Machine-learning estimates, not calculations

SiC (P63mc), Re on Si moving with a neighbouring V_Si with charge 0, 4H by ML-estimated r2SCAN => activation energy for migration 4.51 eV